Machine-learning estimates, not calculations

Compound & Functional & Remark & Result \\
\hline
bcc W (110) on Sb$_{2}$TeSe$_{2}$ (0001) & surrogate r2SCAN+rVV10 & this method failed a lab check: work of separation & ideal work of separation (W$_{sep}$) 2.27 J m⁻² \\
Pnma ZrGe(110) on Cmcm ZrSi(010) & surrogate r2SCAN+rVV10 & - & ideal work of separation (W$_{sep}$) 2.28 J m⁻² \\
Nb$_{3}$Se$_{4}$ (10$\bar{1}$0) on cubic C (110) & surrogate r2SCAN+rVV10 & this method failed a lab check: work of separation & ideal work of separation (W$_{sep}$) 2.12 J m⁻² \\
Ag (001) in contact with BaO-terminated cubic perovskite-type BaSnO$_{3}$ (001) & surrogate r2SCAN+rVV10 & this method failed a lab check: a work of adhesion's change between two substrates & separation work 0.63 J m⁻² \\
ZnRh$_{2}$O$_{4}$ (100) on NaBr (100) & surrogate r2SCAN+rVV10 & - & ideal work of separation (W$_{sep}$) 1.05 J m⁻² \\
B$_{13}$C$_{2}$ (0001) on TiTe$_{2}$ (0001) & surrogate r2SCAN+rVV10 & - & ideal work of separation (W$_{sep}$) 1.15 J m⁻² \\
MgPd (100) on K$_{2}$S$_{3}$ (010) & surrogate r2SCAN+rVV10 & this method failed a lab check: work of separation & ideal work of separation (W$_{sep}$) 1.55 J m⁻² \\
bcc W (100) on Co$_{2}$AlSi$_{2}$ (11$\bar{2}$0) & surrogate r2SCAN+rVV10 & - & ideal work of separation (W$_{sep}$) 4.45 J m⁻² \\
P6/mmm HfB2(10-11) on Pmn21 Te2SO7(010) & surrogate r2SCAN+rVV10 & this method failed a lab check: work of separation & ideal work of separation (W$_{sep}$) 0.85 J m⁻² \\
Mo(110) on Na2O(110) (antifluorite structure) & surrogate r2SCAN+rVV10 & this method failed a lab check: a work of adhesion's change between two substrates & separation work 1.51 J m⁻² \\
LaH$_{2}$ (111) on MoSi$_{2}$ (110) & surrogate r2SCAN+rVV10 & - & ideal work of separation (W$_{sep}$) 2.21 J m⁻² \\
P63/mmc PtSb(10-10) on Cmcm KCuO2(010) & surrogate r2SCAN+rVV10 & this method failed a lab check: work of separation & ideal work of separation (W$_{sep}$) 0.43 J m⁻² \\